Approximate values: calculated results with some random noise added.

Modelling the Fe_Ga-In_Ga complex in alpha-GaN with approximate HSE, one finds that the trap level E_t − E_v (−/0) is about 2.78 eV.
When O on C's site next to P on C's site in 4H-SiC (P63mc) is treated with approximate r²SCAN, the trap level E_t − E_v (+/3+) is about 0.91 eV.
If you need the complex binding energy ((Al_In-Mg_In)^0 formed from Al_In^0 + Mg_In^0, positive = bound) for the Al_In-Mg_In complex in bixbyite In2O3, approximate r²SCAN gives 0.5 eV.
Method: approximate r2SCAN+rVV10 with HSE06 band edges; property: Schottky barrier Φ_p; structure: a MoSi2(110) contact to 1L SnS2 (remark: the sheet didn't stay whole; this method failed a lab check: a barrier's change between two contacts, against spectra); value: about 2.77 eV.
The approximate HSE complex binding energy ((C_Al-Zn_Al)^6- formed from C_Al^3- + Zn_Al^- + 2 e⁻, positive = bound) for the C_Al-Zn_Al complex in alpha-Al2O3 (remark: C_Al–Zn_Al(-6) has rearranged away from the named sites; the host may rearrange around C_Al–Zn_Al(-6); C_Al–Zn_Al(-6) may not be converged; the host may rearrange around C_Al(-3)) is about 2.42 eV.
Note on the Al_La-Al_La complex in hexagonal La2O3: complex binding energy (neutral pair from neutral constituents, positive = bound) with approximate HSE is 0.7 eV.
With exchange and correlation described by approximate HSE, the 3D migration barrier for Si migration by the interstitial mechanism in GaSb (F-43m, zinc-blende, charge +2) is 1.1 eV.
For the highest saddle-point energy for solute jumps for Fe migration by the vacancy mechanism in BAs (F-43m, zinc-blende, on B's site, paired with a vacancy of B, charge -3, unpaired electrons: 1) (remark: If the spin changes on the way, to 3 unpaired electrons, the barrier in r2SCAN could be as low as 2.51 eV; In HSE06 the form with 3 unpaired electrons is 0.38 eV lower, and its own barrier is 2.86 eV; In r2SCAN, in the smaller cell, this record's own spin lies at only 2.30 eV at the highest saddle of the path with 3 unpaired electrons), the approximate r²SCAN value is 2.09 eV.
Entry for LaOBr/MoS2 bilayer: approximate r2SCAN+rVV10 with HSE06 band edges conduction band offset of LaOBr with respect to MoS2 = about 2.22 eV.
In this work, the energy of the lowest-lying structure found with net charge -2 and pair distance 5.68 Å, referenced to the closest pair for Al on Ge's site next to In on Ge's site in diamond-cubic Ge (Fd-3m) at the approximate r²SCAN level is -0.7 eV.
For C on Si's site next to a vacancy of Si in α-quartz SiO2 (P3221) (remark: the host may rearrange around C_Si–v_Si(-1); C_Si–v_Si can rearrange into a lower defect), we find the approximate r²SCAN complex binding energy ((C_Si-V_Si)^- formed from C_Si^0 + V_Si^-, positive = bound) to be 1.37 eV.
According to approximate r2SCAN+rVV10 with HSE06 band edges, the valence band offset of WSeS with respect to Mo0.25W0.75Te2 for Mo0.25W0.75Te2 on WSeS (remark: this method failed a lab check: barrier for holes) equals -1.0 eV.
We consider Se in a void on the film side of the a-Hf0.50Si0.50/Si interface (sample 4, site 3, coordinated by 2 Hf and 5 Si), for which the approximate r2SCAN (VASP, relaxed) shift in the Schottky barrier for electrons is about 0.1 eV.
What does approximate r²SCAN give for the E_seg per defect of a Σ5(310) grain boundary in Mo with a vacancy at the tight site in a 2-fold supercell? -1.34 eV.
With approximate r2SCAN (Ansatz, on VASP's structure), the segregation energy with respect to a bulk site for sample 1 of Si0.5Ge0.5 contacted by amorphous Ti0.62(Si,Ge)0.38 with the Si atom at site 1 of plane 4 (adjacent to 2 Ge and 2 Si) replaced by C is about 0.05 eV.
System: the Ge/Si(001) heterojunction with P on an interfacial Ge or Si site (areal density 0.84 × 10¹⁴ cm⁻²); functional: approximate r²SCAN; segregation energy from bulk Si: about 0.02 eV.
Result for the junction between Si0.78125Ge0.21875 and Si0.96875Ge0.03125, strained to Si (001), approximate HSE06 + SOC level, valence band offset of Si0.78125Ge0.21875 with respect to Si0.96875Ge0.03125: 0.28 eV.
Note that the approximate r2SCAN with HSE06 band edges Schottky barrier Φ_n for the YGe/AlGaN2(10-10) contact (remark: this method failed its lab check) is 1.52 eV.
